These calculated values have been blurred a little, so none is exact

| formula | space group | system | functional | remark | result |
|---|---|---|---|---|---|
| wurtzite GaN | - | Ca on Ga's site next to interstitial Ga | approximate HSE06 | - | +2/0 charge-state transition energy above the VBM 2.76 eV |
| baddeleyite (ZrO2) | - | nearest-neighbour pair of a vacancy on the Zr sublattice and an empty O lattice site | approximate HSE06 | the host may rearrange around v_O–v_Zr(+1); the host may rearrange around v_O–v_Zr(0) | location of ε(+1/0) above the valence band edge 1.33 eV |
| wurtzite AlN | P63mc | O on the N site beside substitutional Hf on the Al sublattice | approximate HSE06 | - | thermodynamic charge transition level (0/-1) from the valence band 4.86 eV |
| hexagonal La2O3 | - | Y on La's site next to a vacancy of O | approximate HSE06 | - | 0/-2 level relative to the VBM 4.74 eV |
| B4 ZnO | - | nearest-neighbour pair of the Cu_Zn substitutional defect and the Al-on-Zn substitution | approximate HSE06 | - | transition level for +1/0 relative to the VBM 2.37 eV |
| monoclinic HfO2 | P21/c | S_O-Y_Hf complex | approximate HSE06 | S_O–Y_Hf(+7) may not be converged; the host may rearrange around S_O–Y_Hf(+5); S_O–Y_Hf(+5) may not be converged; a level of S_O–Y_Hf may be missing | thermodynamic charge transition level (+7/+5) from the valence band 0.43 eV |
| InGaZnO4 | P2/m | Al_Zn-V_O complex, an ordered alloy | approximate HSE06 | - | +3/+1 ionization level above the VBM 2.14 eV |
| zinc-blende ZnS | - | nearest-neighbour configuration of a vacant S site and a vacancy left by a missing S atom | approximate HSE06 | - | thermodynamic charge transition level (+4/+2) from the valence band 0.84 eV |
| sphalerite-type CdTe | - | nearest-neighbor pair of a Cd vacancy and substitutional Ag on the Cd sublattice | approximate HSE06 | Ag_Cd–v_Cd can rearrange into a lower defect | ε(-1/-2) above the valence band maximum 0.95 eV |
| ZB GaAs | - | nearest-neighbour configuration of one Ga atom in place of a host As atom and substitutional C on the As site | approximate HSE06 | - | thermodynamic charge transition level (-1/-2) from the valence band 0.51 eV |
| β-Ga2O3 | C2/m | C on O's site next to C on O's site | approximate HSE06 | - | energy of the -1/-2 transition above the valence band top 3.62 eV |
| α-quartz SiO2 | - | S on O's site next to Zr on Si's site | approximate HSE06 | S_O–Zr_Si(+3) may not be converged; the host may rearrange around S_O–Zr_Si(+2) | (+3/+2) level measured from the valence band maximum 0.71 eV |
| h-BN | P63/mmc | Mg on B's site next to O on N's site | approximate HSE06 | - | +1/0 ionization level above the VBM 0.68 eV |
| bixbyite In2O3 | Ia-3 | nearest-neighbor pair of W in place of one In atom and substitutional Ge on the In sublattice | approximate HSE06 | - | +4/+2 level relative to the VBM 2.38 eV |
| 2H-WS2 | - | C-on-S substitution in the first coordination shell of the Re-on-W substitution | approximate HSE06 | at or just beyond a band edge in HSE06 | position of the +1/0 level above the VBM -0.1 eV |
| θ-Al2O3 | - | F on O's site next to F on O's site | approximate HSE06 | - | 0/-1 charge-state transition energy above the VBM 6.77 eV |
| silicon | - | Au on Si's site next to interstitial Na | approximate HSE06 | - | position of the 0/-1 level above the VBM 1.13 eV |
| 4H-SiC | - | single C vacancy adjacent to the Cl-on-C substitution | approximate HSE06 | Cl_C–v_C(+4) may not be converged | thermodynamic charge transition level (+4/+3) from the valence band 0.64 eV |
| beta-Si3N4 | - | Al-on-Si substitution adjacent to the Mg_Si substitutional defect | approximate HSE06 | the host may rearrange around Al_Si–Mg_Si(+1) | E(+1/0) − E_VBM -0.39 eV |
| Hf0.5Zr0.5O2 in hafnia's polar orthorhombic form, with Hf and Zr in alternate (001) planes | - | Si on Hf's site next to a vacancy of Zr | approximate HSE06 | the host may rearrange around Si_Hf–v_Zr(-1); Si_Hf–v_Zr(-4) may not be converged; Si_Hf–v_Zr can rearrange into a lower defect | thermodynamic -1/-4 level above the valence band 1.67 eV |
| CuAu-I ordered InGaAs2 | P-4m2 | Si_Ga substitution next to an In vacancy, an ordered alloy | approximate HSE06 | Si_Ga–v_In(-1) can rearrange into a lower defect; Si_Ga–v_In(-2) can rearrange into a lower defect; Si_Ga–v_In can rearrange into a lower defect | thermodynamic -1/-2 level above the valence band 0.33 eV |
| hafnon, HfSiO4 | - | first-neighbour pair formed by La at a site normally held by Hf and a vacant O site | approximate HSE06 | - | E(+1/-1) − E_VBM 3.45 eV |
| zinc-blende ZnSe | F-43m | V_Zn vacancy next to interstitial H | approximate HSE06 | the host may rearrange around v_Zn–H_i(+1) | +1/-1 ionization level above the VBM 0.34 eV |
| rhombohedral LaAlO3 | - | Sr on the La site paired with a vacant La site | approximate HSE06 | Sr_La–v_La(+1) has rearranged away from the named sites; the host may rearrange around Sr_La–v_La(+1); a lower state of Sr_La–v_La(+1) may be missing; Sr_La–v_La(0) has rearranged away from the named sites; the host may rearrange around Sr_La–v_La(0) | ε(+1/0) − E_V 0.4 eV |